Estimates, from a fitted model

Columns: ML-estimated band gap [electron-volts]; ML-estimated thermal conductivity [W m⁻¹ K⁻¹]
La8V7S22, 0.61, 1.26
Rb2CrMo2O10 (#61), 2.6, 1.42
In0.58Ga0.42CuS2, 1.8, 3.82
Cs0.37Rb0.63SnI3, 1.5, 0.302
RbBe0.5Zn0.5F3, 8.8, 2.22
K2PdBr3.65Cl0.35, 1.7, 0.95
Tm0.86Gd0.14VO4, 3.7, 6.5
ZrPCl, 1.4, 5.3